Estimated by a model fitted to DFT

When a vacancy on the B sublattice complexed with an interstitial Ni atom in h-BN is calculated with ML-HSE, the binding energy for Fermi energy at mid-gap (energy cost of separating the pair) is 5.2 eV. We ran ML-HSE on a vacancy on the O sublattice complexed with an interstitial Ni atom in argutite (GeO2) and found that its binding energy for Fermi energy at mid-gap (energy cost of separating the pair) is 0.01 eV. When Be incorporated on the Ga sublattice complexed with C incorporated on the Ga sublattice in cubic GaAs is calculated with ML-HSE, the binding energy for Fermi energy at the conduction band edge (energy cost of separating the pair) is 0.12 eV. We ran ML-HSE on Mg incorporated on the Ga sublattice complexed with an O self-interstitial in InGaZnO4 [No. 10] (an ordered alloy) and found that its binding energy for neutral defects (energy cost of separating the pair) is 1.21 eV. When Hf incorporated on the Ga sublattice complexed with Mn incorporated on the Ga sublattice in monoclinic Ga2O3 is calculated with ML-HSE, the binding energy for Fermi energy at the conduction band edge (energy cost of separating the pair) is 0.51 eV. When an interstitial Cu atom complexed with an interstitial Mn atom in ZnTe [No. 216] is calculated with ML-HSE, the binding energy for (Cu(i)-Mn(i))¹⁻ formed from Cu(i)¹⁻ + Mn(i)⁰ (energy cost of separating the pair) is 0.5 eV. We ran ML-HSE on Au on Si's site next to interstitial Li in 4H-SiC [P63mc] and found that its binding energy for (Au(Si)-Li(i))¹⁻ formed from Au(Si)²⁻ + Li(i)¹⁺ (energy cost of separating the pair) is 1.86 eV. When As incorporated on the Hf sublattice complexed with Lu incorporated on the Hf sublattice in monoclinic HfO2 [No. 14] is calculated with ML-HSE, the binding energy for Fermi energy at the conduction band edge (energy cost of separating the pair) is -0.47 eV.